Surrogate-model predictions

[ML-predicted r2SCAN+rVV10] Pt(001) on TiO2-ended BaTiO3(001) (cubic perovskite structure) (remark: this method failed a lab check: a work of adhesion's change between two substrates): work of separation = 1.49 J/m²